# Predictions of a model fitted to DFT (not first-principles results)

ML-r2SCAN with HSE06 band edges predicts that the point defect Te_Bi in AgBiSCl2 (Cmcm) (under the most favorable growth conditions for the defect) (remark: further charges may be stable) has a midgap formation energy of 0.7 eV.